Values estimated by a neural network for real and hypothetical materials (not first-principles results):

TlTi₂NbSc₆ (space group P-31m) | ML-r2SCAN meta-GGA | ΔE_f -0.01 eV atom⁻¹
Ga₈Te₄Se₃SCl₈ (space group P2₁) | ML-r2SCAN meta-GGA | shear modulus of elasticity 10.0 GPa
NaMg₄P₃ (space group R-3m) | ML-r2SCAN meta-GGA | shear modulus of elasticity 30.5 GPa
Ti-terminated CaTiO₃(010) covered by Au(111) | ML-r²SCAN+rVV10 with HSE06 band edges | Schottky barrier to the conduction band 1.00 eV
Sc₂Nb₃Si₃Ru (space group I4/mmm) | ML-r2SCAN meta-GGA | estimated energy band gap 0.00 eV
ML PdS₂/Sb(0001) | ML-r²SCAN+rVV10 with HSE06 band edges (remark: this method failed a lab check) | Schottky barrier to the conduction band 0.47 eV
BaSiTeSe₆ (space group P312) | ML-r2SCAN meta-GGA | high-frequency dielectric constant 8.7
CaZr₂O₅(310) surface (space group C2/c) | ML-r2SCAN meta-GGA | ionization potential (IP) 6.20 eV
BaLa7Y8Pd7Pt (space group R-3) | ML-r2SCAN meta-GGA | shear modulus of elasticity 13.6 GPa
CsSr₃Rh₂F₁₃ (space group C2/c) | ML-r2SCAN meta-GGA | static dielectric constant 7.1
Ag₂AuGaF₆ (space group C2/m) | ML-r2SCAN meta-GGA | m_e* 0.77 m0
MnVSe₃F (space group R-3m) | ML-r²SCAN+rVV10 | estimated energy band gap 0.00 eV